Estimates, from a fitted model

Each compound, then its ML-estimated atomic volume Ω [Å³]
NaLaS2O6 13.79
InAuCl6 26.8
Cu2VBrO4 14.43
Fe3.3Ge0.9B0.1 12.10
SeNiP 15.54
Ba2NaCa3O7F3 14.91
RbCu2Te2H3O10 11.88
PbH2CSeO3F 12.89
CaSeS4·2H2O 15.96
MnTe2IrPd 20.4
La3GeAsO9 14.07
Sn2C2S7Br9K15 31.2
YAg3C7 14.97
Co2AgH9N5O12 10.26
EuLuMo2O9 14.39
Eu2SiBi2O8 14.13
CaCd3S4O12 14.27
Zr1.4Ti0.6SN2 13.79
CaGdZn3GaO7 12.86
CsScBP2HO9 13.07
thulium disulfide 19.28
Rb2SbPd 34.9
FeSi2Ag3O7 12.41
Tl5Ag2Sn6I19 38.3
Ho0.6Nd2.4Sb5O12 (space group I-43m) 16.58
KPSeO2 21.5
NaTiSi2S6 20.9
Ge2Se2O7 13.95
Ca2V4Mo2H2O17 12.83
Nd3Rh4Si13 16.67
triclinic Tb21H14O2Se (space group P1) 18.68
ErCrSH4C6O6 12.31